# Machine-learning estimates for possibly hypothetical materials (not calculations)

Within ML-r²SCAN+rVV10, Ca3MnIn2As4P4 (space group Cm) (calculated at 300 K) is found to have a median relaxation time of heat-carrying phonons of 12.2 ps.
Within ML-r²SCAN+rVV10, CdAl4Sb4Te (space group R3m) (calculated at 300 K) is found to have a median relaxation time of heat-carrying phonons of 33.5 ps.
Sr5Au2Se8 (space group I4/mmm) (calculated at 300 K) was studied in ML-r²SCAN, where its median relaxation time of heat-carrying phonons equals 7.7 ps.
Within ML-r²SCAN+U, ZnGe2H6 (space group P2_1/c) (calculated at 300 K) is found to have a median relaxation time of heat-carrying phonons of 7.3 ps.